# Machine-learning estimates for possibly hypothetical materials

ML-HSE06 run on trigonal H1 Li23 N8 (P3m1) finished: net moment = 0.000 μB per atom
ML-HSE06 run on tetragonal Mn4 Sn1 Te2 (I4/mmm) finished: net moment = 0.001 μB per atom
ML-r2SCAN run on tetragonal C3 Ga2 Ta12 Zn4 (I4mm) finished: net moment = 0.000 μB per atom
ML-HSE06 run on Ra2ZnTeO6 (P-3m1) finished: net moment = 0.000 μB per atom
ML-r2SCAN run on cubic Ge1 La2 Zn1 (Fm-3m) finished: net moment = 0.002 μB per atom
ML-r2SCAN+U run on monoclinic Bi1 Cs4 Np3 O12 (C2/m) finished: net moment = 0.032 μB per atom
ML-r2SCAN+rVV10 run on orthorhombic Al2 S4 Sr1 (Cccm) finished: net moment = 0.000 μB per atom
ML-r2SCAN run on Pt3AlGeSi (P21/c) finished: net moment = 0.000 μB per atom